triclinic VSbO₅ (space group #2), neutral oxygen vacancy, in the oxygen-rich limit / ML-DFT (r2SCAN) / formation energy: 2.51 eV